Output of a DFT surrogate (not first-principles results):

ML-HSE06 run on orthorhombic PbB2F8 (Pnma) finished: ε_∞ = 2.21